Surrogate-model predictions

Within estimated r2SCAN, As migration by the interstitial mechanism in ZrO2 [P42/nmc] (tetragonal, charge -1) is found to have a migration barrier of 0.99 eV.
Vacancy-assisted diffusion of substitutional manganese on gallium sites in zinc blende GaAs [F-43m] (q = +1) was studied in estimated r2SCAN, where its migration barrier equals 2.17 eV.
Within ML-estimated r2SCAN, vacancy-assisted diffusion of substitutional nickel on calcium sites in fluorite-type CaF2 [Fm-3m] (q = -2) is found to have a migration barrier of 1.92 eV.
Within ML-estimated HSE06, interstitial fluorine diffusion in zinc blende GaSb [F-43m] (q = -1) is found to have a migration barrier of 0.89 eV.
Vacancy-assisted diffusion of substitutional zirconium on zinc sites in zinc blende ZnS [F-43m] (q = 0) was studied in ML-r2SCAN, where its migration barrier equals 1.54 eV.
Interstitial barium diffusion in wurtzite GaN [P6_3mc] (q = +2) was studied in surrogate r2SCAN, where its migration barrier equals 1.13 eV.
Interstitial sulfur diffusion in bulk 2H-WSe2 [P6_3/mmc] (q = 0) was studied in estimated HSE06, where its migration barrier equals 1.05 eV.
Pt migration by the interstitial mechanism in LiTaO3 [R3c] (rhombohedral, charge +2) was studied in ML-predicted HSE06, where its migration barrier equals 2.02 eV.
Interstitial tungsten diffusion in 4H-SiC [P6_3mc] (q = +4) was studied in ML-HSE06, where its migration barrier equals 2.44 eV.
Vacancy-assisted diffusion of substitutional tungsten on silicon sites in diamond-cubic Si [Fd-3m] (q = 0) was studied in ML-predicted r2SCAN, where its migration barrier equals 2.16 eV.
Within ML-estimated r2SCAN, interstitial gallium diffusion in rutile SnO2 [P4_2/mnm] (q = +1) is found to have a migration barrier of 0.79 eV.
Within ML-predicted r2SCAN, interstitial tantalum diffusion in zinc blende BAs [F-43m] (q = +1) is found to have a migration barrier of 2.73 eV.